Machine-learning estimates, not calculations

| Crystal | Method | Separation work [J/m^2] |
|---|---|---|
| Fddd TiSi2(001) on I4/mcm W5Si3(110) | surrogate r2SCAN+rVV10 | 4.3 |